All values below are estimates from a machine-learned model of what the named method would give, not calculations or measurements. Some random noise has been added.

What does surrogate r²SCAN give for the segregation energy per atom (most stable interface position minus a position inside the semiconductor) of Ge occupying one Si site located at the Si(111)/PdCu3 boundary (remark: an idealized interface)? 0.0 eV.
Method: surrogate r²SCAN; property: segregation energy (energy change on moving the dopant from inside the semiconductor to its most stable interface site); structure: Al at a site normally held by Si at an interface site in the Mo3Si/Si(111) stack (remark: an idealized interface); value: -1.6 eV.
The surrogate r²SCAN value of the best-site segregation energy for one N atom in place of a host Ge atom at the interface that Ge(111) forms with Mo3Si (remark: an idealized interface) is -2.81 eV.
The surrogate r²SCAN result for the best-site segregation energy (interface minus semiconductor interior) of a single Pd interstitial placed at the CoSi2-on-Si(110) interface (remark: an idealized interface) is -1.7 eV.
Density functional theory with surrogate r²SCAN puts the segregation energy (dopant energy at the best interface site minus that inside the semiconductor) for Hf0.7Al0.3O1.59N0.18 on SiGe(001) with one H atom in an interstitial position at the interface (remark: an idealized interface; a learned potential made the glass) at about -0.7 eV.
The surrogate r²SCAN prediction for the segregation energy (final minus initial energy as the dopant leaves the semiconductor interior for the best interface site) of In on a host lattice site at the junction of Mo8P5 and Ge(001) (remark: an idealized interface) is -0.93 eV.
The value we adopt for the surrogate r²SCAN interface segregation energy (lowest-energy interface site minus semiconductor bulk site) of a single Ru interstitial at the interface of V3Pt on Si(111) (remark: an idealized interface) is -2.1 eV.
For reference, the surrogate r²SCAN segregation energy (best interface site versus semiconductor bulk, negative values favour pile-up) for a substitutional Ge atom at the Ga/Si(001) interface (remark: an idealized interface) is 0.3 eV.
Surrogate r²SCAN segregation energy (energy change on moving the dopant from inside the semiconductor to its most stable interface site) for P occupying one Si site at the buried interface of Si0.6Ca0.4O1.16N0.29-covered SiGe(001) (remark: an idealized interface; a learned potential made the glass): about -1.3 eV.
Question: For interstitial Cu where NbCr2 meets Si(111) (remark: an idealized interface), what is the bulk-to-interface segregation energy in surrogate r²SCAN? Answer: about -2.0 eV.
If you need the interfacial segregation energy (energy at the preferred interface site, taking the semiconductor interior as zero) for interstitial Cr in the interfacial region of Eu/Si(001) (remark: an idealized interface), surrogate r²SCAN gives about -3.0 eV.
Checked the surrogate r²SCAN bulk-to-interface transfer energy (dopant energy at the best interface site minus that in the semiconductor) for a single Sn atom replacing Si where V3Ge (relaxed from COD 1538974) meets SiGe(110) (remark: an idealized interface) and got about -0.4 eV.
